Predictions of a model fitted to DFT for materials that may not exist (not calculations):

With ML-r2SCAN+rVV10, we obtain for Al₃AsSe₃ in Cm, monoclinic an electron band mass of 0.3 m_e.